# Predictions of a model fitted to DFT for materials that may not exist

crystal & space group & functional & electron effective mass m* [m0] \\
\hline
Al7Mg22P11Sb14Te & No. 20 & ML-r²SCAN+rVV10 & 0.36 \\
K2BaAs2O7 & C2/c & ML-r2SCAN & 0.51 \\
Be3H16Li4Na4Zn & No. 2 & ML-r2SCAN & 0.77 \\
Mg2VNi3Sb3 & Cc & ML-r2SCAN & 1.99 \\
Cl2CrO2 & No. 25 & ML-r²SCAN+rVV10 & 4.3 \\
Mg14MnO16V & No. 123 & ML-r²SCAN+U & 0.37 \\
GeO3Tc & No. 62 & ML-r2SCAN & 2.57 \\
Ba4Hf3Se16Zr3 & No. 2 & ML-r²SCAN+rVV10 & 0.62 \\